Q: What does ML-r²SCAN+rVV10 give for tetragonal BaRbAs in P4/nmm, No. 129?
A: The universal anisotropy is 2.66.

Task: estimate the ML-r2SCAN result for triclinic Y₄La₃As₅O₁₈ in P1̄, No. 2.
Answer: universal anisotropy 0.84